Machine-learning estimates, not calculations

formula	functional	remark	result
Pb (111)–rhombohedral perovskite-type LaAlO3 (10−10) interface	ML-r2SCAN+rVV10	this method failed a lab check: a work of adhesion's change between two substrates	reversible work per unit area to separate the interface into two free surfaces 0.49 J/m2
R-3m HgIn (01-12) grown on P-31m SrSb2O6 (11-20)	ML-r2SCAN+rVV10	this method failed a lab check: work of separation	work per unit area to separate the interface into two free surfaces 1.16 J/m2
Fm-3m TaN(100) on R-3c AlF3(01-12)	ML-r2SCAN+rVV10	this method failed a lab check: work of separation	work per unit area to separate the interface into two free surfaces 0.71 J/m2
Fm-3m Pd (100) grown on I4/mmm ZrAl3 (001)	ML-r2SCAN+rVV10	-	work per unit area to separate the interface into two free surfaces 5.91 J/m2
Pnna GeAsSe (001) grown on Pnma GdAlO3 (100)	ML-r2SCAN+rVV10	-	work per unit area to separate the interface into two free surfaces 0.31 J/m2
P-6m2 MoP (0001) grown on Fd-3m C (111)	ML-r2SCAN+rVV10	this method failed a lab check: work of separation	work per unit area to separate the interface into two free surfaces 6.03 J/m2
P6_3/mmc VP (10-10) grown on I4/mcm CuAl2 (110)	ML-r2SCAN+rVV10	-	work per unit area to separate the interface into two free surfaces 2.21 J/m2
F-43m GaSb (110) grown on I-42d ZnGeP2 (110)	ML-r2SCAN+rVV10	-	work per unit area to separate the interface into two free surfaces 0.93 J/m2
Im-3m Mo (100) grown on Fm-3m Rb2O (111)	ML-r2SCAN+rVV10	this method failed a lab check: work of separation	work per unit area to separate the interface into two free surfaces 0.47 J/m2
Pm-3m HoTl (111) grown on Pbcn W2C (010)	ML-r2SCAN+rVV10	-	work per unit area to separate the interface into two free surfaces 3.74 J/m2
Pbam Ru5Si3(010) on I4/mcm CoSn2(101)	ML-r2SCAN+rVV10	-	work per unit area to separate the interface into two free surfaces 2.67 J/m2
I-4 Cu2ZnSnS4 (001) grown on Pnma CaTiO3 (010)	ML-r2SCAN+rVV10	-	work per unit area to separate the interface into two free surfaces 1.19 J/m2
Fm-3m Co (100) grown on Cmcm TaB (010)	ML-r2SCAN+rVV10	-	work per unit area to separate the interface into two free surfaces 5.06 J/m2
I4/mcm Co2B (101) grown on P2_13 RuSi (110)	ML-r2SCAN+rVV10	this method failed a lab check: work of separation	work per unit area to separate the interface into two free surfaces 4.61 J/m2
Pt (001)–fluorite-type CoSi2 (110) interface	ML-r2SCAN+rVV10	this method has passed no lab check, and failed one on pairs that react	reversible work per unit area to separate the interface into two free surfaces 4.75 J/m2
Pm-3m KMgF3(100) on I-42d CaGeN2(001)	ML-r2SCAN+rVV10	-	work per unit area to separate the interface into two free surfaces 1.27 J/m2
P6_3/mmc Re (0001) grown on Pm-3m Ca3SnO (110)	ML-r2SCAN+rVV10	this method failed a lab check: work of separation	work per unit area to separate the interface into two free surfaces 1.57 J/m2
Pm-3m LaPb3 (100) grown on Cmmm Nb5B6 (010)	ML-r2SCAN+rVV10	-	work per unit area to separate the interface into two free surfaces 2.54 J/m2
P4/nmm ZrS (001) grown on Pnma Ba3GeO (010)	ML-r2SCAN+rVV10	this method failed a lab check: work of separation	work per unit area to separate the interface into two free surfaces 0.67 J/m2
C2/m CuAl (11-2) grown on P6/mmm MgB2 (10-11)	ML-r2SCAN+rVV10	-	work per unit area to separate the interface into two free surfaces 2.57 J/m2
Tl (0001)–β-YF3-type YF3 (010) interface	ML-r2SCAN+rVV10	this method failed a lab check: a work of adhesion's change between two substrates	reversible work per unit area to separate the interface into two free surfaces 0.31 J/m2
Fm-3m Ag(111) on Fm-3m VH2(110)	ML-r2SCAN+rVV10	-	work per unit area to separate the interface into two free surfaces 1.83 J/m2
Pnna BiTaO4(010) on C2/c Nb2O5(100)	ML-r2SCAN+rVV10	-	work per unit area to separate the interface into two free surfaces 0.36 J/m2
P6_3/mmc Ti3SiC2 (10-12) grown on F-43m GaN (110)	ML-r2SCAN+rVV10	this method failed a lab check: work of separation	work per unit area to separate the interface into two free surfaces 2.61 J/m2
Cmcm TiSi2 (010) grown on P2/c ScNbO4 (110)	ML-r2SCAN+rVV10	this method failed a lab check: work of separation	work per unit area to separate the interface into two free surfaces 1.57 J/m2
I4/mmm VNi3 (001) grown on P6_3mc ZnS (10-10) [4H polytype]	ML-r2SCAN+rVV10	this method failed a lab check: work of separation	work per unit area to separate the interface into two free surfaces 2.01 J/m2
Pnma PdGe(011) on Fm-3m Rh(111)	ML-r2SCAN+rVV10	-	work per unit area to separate the interface into two free surfaces 3.23 J/m2
I-4 Ti3Ge (101) grown on P6_3/mmc WSe2 (0001)	ML-r2SCAN+rVV10	this method failed a lab check: work of separation	work per unit area to separate the interface into two free surfaces 0.96 J/m2
Ni (001)–orthorhombic perovskite-type SrHfO3 (001) interface	ML-r2SCAN+rVV10	this method failed a lab check: a work of adhesion's change between two substrates	reversible work per unit area to separate the interface into two free surfaces 1.78 J/m2
P63/mmc Ta4AlC3(0001) on Cmcm Zr3AlN(001)	ML-r2SCAN+rVV10	-	work per unit area to separate the interface into two free surfaces 3.77 J/m2
I4_1/amd BaCu2O2 (001) grown on R-3m RbTmO2 (0001)	ML-r2SCAN+rVV10	-	work per unit area to separate the interface into two free surfaces 0.54 J/m2
Pm-3m LaSn3 (111) grown on P6_3/mmc InGaO3 (10-10)	ML-r2SCAN+rVV10	this method failed a lab check: work of separation	work per unit area to separate the interface into two free surfaces 1.34 J/m2